Estimates for ideal, clean interfaces

* K$_3$Bi(0001)/SrSe(100) interface: ML-estimated r2SCAN+rVV10 separation work 0.27 J/m2
* Ta(100)/TaNi$_3$(001) interface: ML-estimated r2SCAN+rVV10 separation work 4.73 J/m2
* R-3m PtCoO2(0001) on Fm-3m Co(100): ML-estimated r2SCAN+rVV10 separation work 5.92 J/m2
* Re(0001)/TaSi$_2$(10$\bar{1}$1) interface: ML-estimated r2SCAN+rVV10 separation work 4.22 J/m2
* PdTe(10$\bar{1}$0)/CaMg$_2$N$_2$(10$\bar{1}$1) interface: ML-estimated r2SCAN+rVV10 (remark: this method failed a lab check: work of separation) separation work 0.72 J/m2
* Ga(010) bonded to NaTaO$_3$(001) (orthorhombic perovskite structure): ML-estimated r2SCAN+rVV10 (remark: this method failed a lab check: a work of adhesion's change between two substrates) ideal work of separation (W$_{sep}$) 0.77 J/m2
* NdCd(110)/CuRhO$_2$(10$\bar{1}$4) interface: ML-estimated r2SCAN+rVV10 (remark: this method failed a lab check: work of separation) separation work 3.77 J/m2
* ZrH$_2$(112)/Nb$_2$AlC(10$\bar{1}$0) interface: ML-estimated r2SCAN+rVV10 separation work 1.7 J/m2
* MgAu(110)/Zr$_3$Te(110) interface: ML-estimated r2SCAN+rVV10 separation work 2.72 J/m2
* HfW$_2$(111)/TiRu(110) interface: ML-estimated r2SCAN+rVV10 separation work 5.21 J/m2
* BaMoO$_3$(100)/InTe(100) interface: ML-estimated r2SCAN+rVV10 separation work 1.04 J/m2
* Zr$_3$Te(100)/AlInN$_2$(100) [wurtzite (11-20)] interface: ML-estimated r2SCAN+rVV10 (remark: this method failed a lab check: work of separation) separation work 3.17 J/m2
* CoAl(110)/AgBr(100) interface: ML-estimated r2SCAN+rVV10 (remark: this method failed a lab check: work of separation) separation work 1.11 J/m2
* SrIn$_2$O$_4$(001)/Th$_3$N$_4$(0001) interface: ML-estimated r2SCAN+rVV10 separation work 1.51 J/m2
* P63/mmc Be(10-10) on Pmn21 AgCu2PS4(010): ML-estimated r2SCAN+rVV10 (remark: this method failed a lab check: work of separation) separation work 1.23 J/m2
* Sr$_2$Nb$_5$O$_9$(001)/Ga$_2$Te$_5$(121) interface: ML-estimated r2SCAN+rVV10 (remark: this method failed a lab check: work of separation) separation work 1.13 J/m2
* PdSb$_2$(100)/tetragonal BaTiO$_3$(100) interface: ML-estimated r2SCAN+rVV10 (remark: this method failed a lab check: work of separation) separation work 0.57 J/m2
* Ta$_5$N$_6$(10$\bar{1}$0)/Ca$_2$SiO$_4$(100) interface: ML-estimated r2SCAN+rVV10 (remark: this method failed a lab check: work of separation) separation work 1.48 J/m2
* IrF$_3$(0001)/MgB$_9$N(0001) interface: ML-estimated r2SCAN+rVV10 separation work 3.78 J/m2
* SrPd$_2$(100)/Ir$_2$Si(001) interface: ML-estimated r2SCAN+rVV10 separation work 2.79 J/m2
* Fm-3m TiN(100) on Pbcn FeAl3Si2(100): ML-estimated r2SCAN+rVV10 separation work 1.49 J/m2
* cubic ZrO$_2$(111)/rhombohedral Al$_2$O$_3$(0001) interface: ML-estimated r2SCAN+rVV10 separation work 1.15 J/m2
* LuIr$_2$(100)/FeCo(110) interface: ML-estimated r2SCAN+rVV10 separation work 3.99 J/m2
* BaTe$_2$(112)/trigonal La$_2$O$_3$(0001) interface: ML-estimated r2SCAN+rVV10 separation work 0.72 J/m2